# Values estimated by a neural network for known or invented materials (not calculations)

| Crystal | Symmetry | System | Theory | Remark | Result |
|---|---|---|---|---|---|
| MnAlVF6 | C2 | - | ML-r2SCAN+U | without LO-TO splitting | maximum zone-center phonon frequency (no LO-TO splitting) 587 cm^-1 |
| ZnIn2Se2O2 | P1 | interstitial F, in the growth that favours it most | ML-r2SCAN+rVV10 with HSE06 band edges | further charges may be stable | E_form (E_F at midgap) 0.88 eV |
| AgSbSeS | R-3m, rhombohedral | S self-interstitial | ML-HSE | further charges may be stable | ε(+1/0) − E_v 0.26 eV |
| Hg6TeSeO8 | P21/m, monoclinic | O on the Se site | ML-DD-RSH-CAM | further charges may be stable | ε(+1/0) − E_v 1.13 eV |
| LiAlO2 | R-3m | - | ML-r²SCAN | - | static dielectric constant 10.8 |
| HfCoHg(101) surface | Pnma, orthorhombic | - | an ML model of the study of adsorption in HSE06+D4 (starting from r2SCAN's structures) | - | HSE06+D4 adsorption energy of hydrogen -0.98 eV |
| Zr2Fe14Co2Si2Os | P4mm, tetragonal | - | ML-r²SCAN | - | intraband plasma frequency 3.11 eV |
| KB4O6 | R-3, rhombohedral | Mo replacing B, in the growth that favours it most | ML-r2SCAN with HSE06 band edges | further charges may be stable | E_form (E_F at midgap) 3.18 eV |
| HgZn2BeTe4 | P-42m, tetragonal | - | ML-r2SCAN+rVV10 | without LO-TO splitting | maximum zone-center phonon frequency (no LO-TO splitting) 418 cm^-1 |
| amorphous Si75Ge19Mg6 oxide | - | - | ML-r2SCAN with HSE06's shift | a learned potential made the glass; this method failed a lab check | estimated Tauc-plot optical bandgap 5.84 eV |
| YMgAlSiO6(111) surface | Ibca, orthorhombic | - | ML-r²SCAN | - | VBM depth below vacuum 6.25 eV |
| C3Ru | Pnma, orthorhombic | - | ML-r²SCAN | - | bulk resistivity at room temperature 28.4 uOhm cm |
| BaCu2TeSe | Pnma | interstitial Li | an ML model of the study of a defect (r2SCAN, against HSE06's band edges) | further charges may be stable | mid-gap defect formation energy in the most favourable chemical-potential limit 1.69 eV |
| non-crystalline SnO2-Ga2O3-ZnO-SiO2 (22.5 mol% ZnO, 18.3 mol% Ga2O3 and 13 mol% SiO2, balance SnO2) | - | - | ML-r2SCAN+rVV10 | a learned potential made the glass | ΔE_f -1.94 eV/atom |
| TmPt3Si2 | Imma, orthorhombic | - | ML-r²SCAN | - | formation energy -1.02 eV/atom |
| TlIn2Br2Cl | I4/mmm, tetragonal | - | ML-r2SCAN+rVV10 | - | formation energy -0.84 eV/atom |
| KAgTa2Si4O14 | Pc, monoclinic | - | ML-r²SCAN | - | optical permittivity ε_opt 3.10 |
| CoReOsRu | Fmmm | - | ML-r²SCAN | - | intraband plasma frequency 4.97 eV |
| non-crystalline SnO2-Ga2O3-ZnO-In2O3 (26.4 mol% ZnO, 18.9 mol% Ga2O3 and 6.9 mol% In2O3, balance SnO2) | - | - | ML-r²SCAN | a learned potential made the glass | static dielectric constant ε_0 14.0 |
| HgPt3In5Ga | R-3m | (0001) surface | ML-r2SCAN+rVV10 | - | work function 4.31 eV |
| Na5GaPd4(001) surface | I-42m, tetragonal | - | ML-r2SCAN+rVV10 | - | E_surf 0.40 J m-2 |
| BaCdMnTe3 | Cmcm | - | ML-r²SCAN | - | m_h* 0.92 m0 |
| Ni6HfO8 | Fm-3m, cubic | - | an ML model of an optimally tuned hybrid with spin-orbit coupling | - | estimated bandgap energy 4.84 eV |
| Bi2OS2 (001)/monoclinic gallium oxide (100) heterointerface | - | - | ML-r2SCAN+rVV10 with HSE06 band edges | - | valence band step from Ga2O3 to Bi2OS2 2.25 eV |
| dysprosium (0001)/ZrGeTe4 (010) | - | - | ML-r2SCAN+rVV10 with HSE06 band edges | this method failed a lab check; 4f levels left out | φ_Bn 0.20 eV |
| non-crystalline SiO2-B2O3-GeO2 (27.7 mol% GeO2 and 15.6 mol% B2O3, balance SiO2) | - | - | ML-r2SCAN+rVV10 | a learned potential made the glass | ΔE_f -2.54 eV/atom |
| Ba11TeF26 | I-43d, cubic | - | ML-r²SCAN | - | rigidity modulus 22.9 GPa |
| MnZnFe6N8 | Amm2, orthorhombic | - | ML-r²SCAN | - | K_0 157 GPa |
| Mn8O15 | P1 | - | ML-r2SCAN+U | - | electron band mass 4.8 m0 |
| crystalline Mo3Ni gate on a-HfO2, with 2 O/nm² at the interface | - | - | ML-r²SCAN | a learned potential made the glass | work of separation W_sep without relaxation 2.76 J m-2 |
| non-crystalline As48Ga46Ge6 | - | - | ML-r²SCAN | a learned potential made the glass | static dielectric constant ε_0 17.4 |
| ZrTiBN(111) surface | Pmm2, orthorhombic | - | ML-LDA | - | E_surf 2.39 J m-2 |